Estimates for ideal, clean interfaces

estimated r2SCAN+rVV10 predicts that Ta2Te3(20-1) covered by iridium oxide (101) has a work of separation (WoS) of 0.58 J m-2.